ML estimates (not calculations):

Calculations on the CaF2(111)–Pb(001) interface with ML-r²SCAN+rVV10 with HSE06 band edges yield an electron barrier of 3.7 eV.
With ML-r²SCAN+rVV10 with HSE06 band edges, we obtain for the MgF2(101)–Cr(110) interface an electron barrier of 2.9 eV.
Calculations on the YAlO3(010)–Re(0001) interface with ML-r²SCAN+rVV10 with HSE06 band edges yield an electron barrier of 3.9 eV.
With ML-r²SCAN+rVV10 with HSE06 band edges, we obtain for Cr(110) on Li2O(111) (antifluorite structure) an electron barrier of 5.0 eV.
Calculations on the LiF(001)–Fe(110) interface with ML-r²SCAN+rVV10 with HSE06 band edges yield an electron barrier of 5.7 eV.
Calculations on the BaO(001)–Cu(001) interface with ML-r²SCAN+rVV10 with HSE06 band edges yield an electron barrier of 1.3 eV.
With ML-r²SCAN+rVV10 with HSE06 band edges, we obtain for the Y2Si2O7(110)–In(101) interface an electron barrier of 2.2 eV.
With ML-r²SCAN+rVV10 with HSE06 band edges, we obtain for the LiTaO3(10−10)–Ni(001) interface an electron barrier of 1.5 eV.